GdCsSe$_{4}$ [P4/nbm, no. 125]
functional: ML-r2SCAN+rVV10 and PBEsol
ionic permittivity: 3.6

PdRb$_{2}$F$_{6}$ [Fm$\bar{3}$m, no. 225]
functional: ML-DFT (r2SCAN)
ionic permittivity: 2.2

In3Ga2FePt3O15 [Cc]
functional: ML-r2SCAN and HSE06
ionic permittivity: 8

BaAl12O19 [P63mc]
functional: ML-DFT (r2SCAN)
ionic permittivity: 8

BiCsO$_{2}$ [C2/c, no. 15]
functional: ML-DFT (r2SCAN)
ionic permittivity: 7

Dy$_{4}$Gd$_{2}$S$_{3}$O$_{12}$ [P$\bar{1}$, no. 2]
functional: ML-DFT (r2SCAN)
ionic permittivity: 11

NbOF3 [Cmcm]
functional: ML-r2SCAN and r2SCAN+rVV10
ionic permittivity: 52

ZrSr$_{3}$Ge$_{2}$As$_{6}$O$_{24}$ [P6$_{3}$/mcm, no. 193]
functional: ML-DFT (r2SCAN)
ionic permittivity: 9

CuTaNp$_{7}$F$_{24}$ [P1, no. 1]
functional: ML-r2SCAN and r2SCAN+rVV10
ionic permittivity: 8

RuAlSbO$_{6}$ [P4$_{2}$nm, no. 102]
functional: ML-r2SCAN and HSE06
ionic permittivity: 8

ordered Cu$_{3}$Ta$_{0.5}$Nb$_{0.5}$Te$_{4}$ [P$\bar{4}$m2, no. 115]
functional: ML-r2SCAN and r2SCAN+rVV10
ionic permittivity: 0.31

Ba2La3Si3O12F [P63/m]
functional: ML-DFT (r2SCAN)
ionic permittivity: 10